Machine-learning estimates, not calculations

Calculations on the tetragonal Ta2B (101)/hexagonal Er (0001) interface with estimated r2SCAN+rVV10 yield a work of separation of 3.5 J/m². Calculations on the cubic LuMg (111)/cubic CdSe (111)A interface with estimated r2SCAN+rVV10 (remark: this method failed a lab check: work of separation) yield a work of separation of 2.25 J/m². Calculations on the hexagonal CrSb (10-10)/orthorhombic PdGe (111) interface with estimated r2SCAN+rVV10 yield a work of separation of 1.46 J/m². With estimated r2SCAN+rVV10, we obtain for Fm-3m Ir2P(110) on P4/nmm PrSF(001) (remark: this method failed a lab check: work of separation) a work of separation of 1.44 J/m². With estimated r2SCAN+rVV10, we obtain for Fm-3m Pb(111) on P-3m1 HfS2(0001) (remark: this method failed a lab check: work of separation) a work of separation of 0.48 J/m². Calculations on the cubic Pd (100)/orthorhombic In4Te3 (010) interface with estimated r2SCAN+rVV10 (remark: this method failed a lab check: work of separation) yield a work of separation of 1.84 J/m². Calculations on the tetragonal In (001)/hexagonal HfB2 (10-11) interface with estimated r2SCAN+rVV10 yield a work of separation of 1.85 J/m². Calculations on the cubic Nb3Al2C (100)/cubic Pd (111) interface with estimated r2SCAN+rVV10 yield a work of separation of 4.48 J/m². With estimated r2SCAN+rVV10, we obtain for a TiN (001)/NiSi (111) stack (remark: this method has passed no lab check, and failed one on pairs that react) a work of separation of 1.99 J/m². With estimated r2SCAN+rVV10, we obtain for P4/nmm LaSF(101) on P-3m1 CaZn2As2(10-11) a work of separation of 0.7 J/m². With estimated r2SCAN+rVV10, we obtain for the cubic TmAu (111)/cubic Au (110) interface a work of separation of 3.41 J/m². With estimated r2SCAN+rVV10, we obtain for the cubic TiW (111) [bcc (111)]/orthorhombic CoB (210) interface a work of separation of 4.49 J/m². With estimated r2SCAN+rVV10, we obtain for the cubic Ag (110)/cubic ScPd3 (100) interface a work of separation of 2.82 J/m². With estimated r2SCAN+rVV10, we obtain for the tetragonal CuAu (001)/hexagonal NbN (10-12) interface a work of separation of 3.82 J/m². With estimated r2SCAN+rVV10, we obtain for the orthorhombic TaB (010)/tetragonal SnF4 (001) interface (remark: this method failed a lab check: work of separation) a work of separation of 2.32 J/m². Calculations on Sr(111) on NbN(001) (rock salt structure) with estimated r2SCAN+rVV10 (remark: this method has passed no lab check, and failed one on pairs that react) yield a work of separation of 1.19 J/m². Calculations on the orthorhombic FeAl6 (100)/rhombohedral CdCN2 (01-12) interface with estimated r2SCAN+rVV10 (remark: this method failed a lab check: work of separation) yield a work of separation of 1.24 J/m². With estimated r2SCAN+rVV10, we obtain for the cubic TbZn (100)/cubic C (110) interface (remark: this method failed a lab check: work of separation) a work of separation of 4.75 J/m². Calculations on the cubic Cu15Si4 (110)/cubic NbRh3 (100) interface with estimated r2SCAN+rVV10 yield a work of separation of 4.2 J/m². Calculations on the TaN (11-20) [P-6m2]/monoclinic ZnV2O6 (10-1) interface with estimated r2SCAN+rVV10 (remark: this method failed a lab check: work of separation) yield a work of separation of 2.53 J/m². Calculations on the tetragonal Ta2Si (112)/cubic RuAl (100) interface with estimated r2SCAN+rVV10 yield a work of separation of 6.21 J/m². Calculations on the tetragonal Ga2AsP (100) [zincblende (110)]/hexagonal YSF (10-10) interface with estimated r2SCAN+rVV10 yield a work of separation of 0.76 J/m². Calculations on the cubic PrB6 (111)/cubic Na (110) interface with estimated r2SCAN+rVV10 yield a work of separation of 0.9 J/m². Calculations on P63/mmc NiAs(10-10) on Fd-3m Bi2Ir2O7(100) with estimated r2SCAN+rVV10 yield a work of separation of 1.3 J/m². Calculations on I-42m Cu2CdSnTe4(101) on R-3 BiI3(01-12) with estimated r2SCAN+rVV10 yield a work of separation of 0.36 J/m². With estimated r2SCAN+rVV10, we obtain for the tetragonal Mo2B (211)/tetragonal NbPd3 (112) interface a work of separation of 4.26 J/m². Calculations on the orthorhombic SrRuO3 (010)/cubic BeTe (100) interface with estimated r2SCAN+rVV10 (remark: this method failed a lab check: work of separation) yield a work of separation of 2.52 J/m². Calculations on I4/mcm CoSn2(100) on Fddd TiSi2(010) with estimated r2SCAN+rVV10 yield a work of separation of 2.23 J/m². Calculations on the tetragonal BaAu2O4 (110)/SiO2 (101) [I-42d] interface with estimated r2SCAN+rVV10 yield a work of separation of 2.4 J/m². Calculations on the cubic LiGa (110)/tetragonal Ti5Se4 (100) interface with estimated r2SCAN+rVV10 yield a work of separation of 0.9 J/m². Calculations on the rhombohedral Sb (01-15)/trigonal Sm2O2S (0001) interface with estimated r2SCAN+rVV10 (remark: this method failed a lab check: work of separation) yield a work of separation of 0.3 J/m². With estimated r2SCAN+rVV10, we obtain for P4/mbm Mo3B2(201) on Fd-3m ZnRh2O4(110) (remark: this method failed a lab check: work of separation) a work of separation of 4.02 J/m².